# Surrogate-model predictions

Crystal & Method & Barrier height Φ$_{Bn}$ [eV] \\
\hline
Sn(100)–CaCO$_{3}$(10$\bar{1}$4) (calcite type) interface & ML-r²SCAN+rVV10 with HSE06 band edges & 3.7 \\
Au(111)–Sr$_{2}$TiO$_{4}$(001) (K2NiF4 type) interface & ML-r²SCAN+rVV10 with HSE06 band edges & 2.1 \\